Surrogate-model predictions

formula & space group & case & method & result \\
\hline
HfO2 & P21/c & interstitial Fe diffusion, monoclinic, charge +2 & ML-predicted r2SCAN & hopping barrier for long-range diffusion 3.42 eV \\
diamond & - & Cr_i with charge +1 & estimated r2SCAN & migration barrier 1.96 eV \\
Ge & Fd-3m & interstitial Ru atom with charge 0, diamond-cubic & surrogate r2SCAN & migration barrier 0.78 eV \\
bixbyite Sc2O3 & - & mobile interstitial Pd carrying total charge +3 & ML-estimated r2SCAN & activation energy for migration 1.86 eV \\